Estimates from a network trained on simulations

Calculations on Cd4 O12 Ti1 Zr3 in Pm, No. 6 with ML-r2SCANh yield a clamped-ion dielectric permittivity ε(∞) of 4.89.
With ML-r2SCAN+rVV10, we obtain for a rhombohedral boron(01-12)/cubic bismuth silicon oxide (100) stack (remark: this method failed a lab check) a work of separation per unit area of 2.94 J m-2.
Calculations on B1 F1 Se1 in Ccce, No. 68 with ML-r2SCAN+rVV10 yield a bulk elastic modulus of 26.6 GPa.
With ML-HSE06 + spin-orbit coupling, we obtain for CdS0.8125Te0.1875/CdS on InP(001) (remark: this method failed a lab check) a conduction-band offset (CdS minus CdS0.8125Te0.1875) of -0.01 eV.
With ML-DFT (r2SCAN), we obtain for Cu3 La1 Pd1 Sr4 Y2 in Pmm2, No. 25 an E_form of -0.14 eV/atom.
With ML-r2SCAN with hybrid band edges, we obtain for a MgC0.14O1.29/gallium nitride gate stack (remark: a learned potential made the glass; this method failed a lab check) a ΔEc (Mg1O1.29C0.14 minus GaN) of 1.38 eV.
Calculations on the (010) surface of Co4Sn3Te5 in Pca21 with an ML model of the study of adsorption in HSE06 (starting from r2SCAN's structures) yield an energy of hydrogen adsorption with the Heyd–Scuseria–Ernzerhof (HSE06) functional of -0.42 eV.
Calculations on B14 Hf14 N23 Zr15 in Pm, No. 6 with ML-DFT (r2SCAN) yield a bulk elastic modulus of 259 GPa.
Calculations on Si0.87Y0.08Ti0.05O1.817N0.096 glass with ML-DFT (r2SCAN) (remark: a learned potential made the glass) yield an energy of formation per atom of -2.87 eV/atom.
Calculations on amorphous Mg73Al15Hf12 oxide with ML-r2SCAN+rVV10 (remark: a learned potential made the glass) yield a Young's modulus E of 134 GPa.
Calculations on Ta(110) on O-ended PdCoO2(0001) (delafossite structure) with ML-r2SCAN+rVV10 (remark: this method failed a lab check) yield an interface separation energy of 5.25 J m-2.
With ML-r2SCAN with HSE06 band edges, we obtain for the silicon(001)/V3Rh interface (remark: this method failed a lab check) an electron injection barrier of 0.54 eV.
Calculations on TiV2Ag in Immm with ML-DFT (r2SCAN) yield a predicted energy gap of 0.00 eV.
With ML-r2SCAN+rVV10, we obtain for amorphous Ti58Si24Lu18 oxynitride with 47% N (remark: a learned potential made the glass) a Young's modulus E of 145 GPa.
Calculations on Ag1 Co5 Hf4 in Cm, No. 8 with ML-DFT (r2SCAN) yield a ħω_p of 2.14 eV.
With ML-DFT (r2SCAN), we obtain for a (311)-oriented surface of ScN (scandium mononitride) in Fm-3m, No. 225 (from the bulk band edges) an ionisation energy of 3.26 eV.
With ML-r2SCAN with HSE06 band edges, we obtain for barium at the lead position (BaPb) in palmierite (potassium lead sulfate) (remark: further charges may be stable) a charge-state transition level (+1/0) referenced to the VBM of 1.00 eV.
With ML-r2SCAN with HSE06 band edges, we obtain for Fe on Cd's site in CdSiAs2 in I-42d (remark: further charges may be stable) a charge-state transition level (0/−1) referenced to the VBM of 1.21 eV.
With ML-DFT (r2SCAN), we obtain for the zirconia–Os3Bi interface (remark: a learned potential made the glass; this method failed a lab check) an effective work function of 4.38 eV.
Calculations on Al5 Sn1 Y6 in Cmmm, No. 65 with ML-DFT (r2SCAN) yield a predicted energy gap of 0.00 eV.
Calculations on bromine at the selenium position (BrSe) in Cu2 Se3 Ti1 in C2/m, No. 12 with ML-hybrid DFT (HSE06) (remark: further charges may be stable) yield a charge-state transition level (+1/0) referenced to the VBM of 0.66 eV.
With ML-DFT (r2SCAN), we obtain for a (312)-oriented surface of Al1 Hf2 in I4/mcm, No. 140 a vacuum work function of 3.95 eV.
Calculations on Ag1 Ir1 Mn1 O6 in P-31c, No. 163 with ML-r2SCAN, quasi-harmonic to first order yield a mean linear thermal expansion coefficient at room temperature from r2SCAN of 9.4 ppm/K.
With ML-r2SCAN+rVV10, we obtain for a cubic copper(111)/cubic vanadium dihydride (111) stack (remark: this method failed a lab check) a work of separation per unit area of 2.45 J m-2.